Surrogate-model predictions

At the ML-HSE06 level, As on Si's site next to Te on Si's site in 4H-SiC (P63mc) shows a complex binding energy for total charge +3 of -0.92 eV.

According to surrogate r2SCAN, the +1 state of As_O with a neighbouring V_O in polar orthorhombic HfO2 has a migration enthalpy of 2.04 eV.

According to surrogate HSE06, a vacancy of Ga next to a vacancy of Ga in wurtzite GaN (remark: shallow levels aren't counted) has a 0/-1 level relative to the VBM of 1.6 eV.

At the ML-estimated HSE06 level, the Cr-on-Si substitution and a single Au atom replacing Si side by side in silicon shows a E_B (neutral) of 1.31 eV.

At the estimated HSE06 level, boron at an aluminum site paired with an extra, interstitial copper atom in α-Al2O3 shows a charge-neutral pair binding energy of 2.5 eV.

At the ML-HSE06 level, the nearest-neighbour pair of Al substituting for B and Re substituting for B in bulk hexagonal BN shows a binding energy (positive if they attract) (Fermi level at the conduction band's bottom) of 0.4 eV.

According to surrogate HSE06, Cd on Hf's site next to Y on Zr's site in Hf0.5Zr0.5O2 in hafnia's polar orthorhombic form, with Hf and Zr in alternate (001) planes has a binding energy in the neutral charge state of 0.69 eV.

At the surrogate r2SCAN level, He in interstitial configuration carrying total charge +2 in Ga2O3 (β-phase) shows an energy barrier for diffusion (excluding formation) of 0.88 eV.

At the estimated HSE06 level, Ca replacing an In atom paired with Mn at an In site in zinc-blende InP shows a neutral complex dissociation energy of 0.64 eV.

At the ML-HSE06 level, the nearest-neighbour pair of a single Na interstitial and an interstitial Be atom in α-quartz SiO2 (P3221) shows a binding energy at E_F = mid-gap of -1.36 eV.

According to ML-estimated r2SCAN, Mo migration by the interstitial mechanism in Sc2O3 (Ia-3) (bixbyite, charge +2) has a migration barrier of 2.14 eV.

According to ML-estimated HSE06, a complex of Ca replacing an In atom and a H atom at an interstitial site in InGaZnO4 (P2/m) (an ordered alloy) has an energy lowering upon pairing, Ca_In(-1) + H_i(+1) → Ca_In–H_i(0) of 0.7 eV.

According to ML-HSE06, a complex of iron on the zirconium site and hafnium in place of one zirconium atom in monoclinic ZrO2 (remark: shallow levels aren't counted) has an energy of the 0/-1 transition above the valence band top of 1.26 eV.

At the ML-estimated HSE06 level, the nearest-neighbour configuration of substitutional N on the S site and O at an interstitial site in zinc-blende ZnS shows a fixed-charge binding energy for N_S(0) + O_i(0) → N_S–O_i(0) of 1.38 eV.

At the ML-HSE06 level, the Sr-on-Ga substitution with Al on the Ga sublattice as its nearest neighbour in zinc-blende GaAs (remark: shallow levels aren't counted) shows a distance of the 0/-1 level below the conduction band of 1.2 eV.

According to ML-HSE06, substitutional lanthanum on the germanium sublattice next to a missing germanium atom in rutile GeO2 (P42/mnm) (remark: shallow levels aren't counted) has a -4/-5 level, VBM-referenced of 2.94 eV.

According to surrogate HSE06, Hf migration by the interstitial mechanism in GaSb (F-43m) (zinc-blende, charge +4) has a hopping barrier for long-range diffusion of 1.75 eV.